- R-3m HgIn(11-20) on P-4m2 InGaP2(100) [zincblende (110)]: ML-r2SCAN+rVV10 with HSE06 band edges (remark: this method failed a lab check) electron barrier 1.03 eV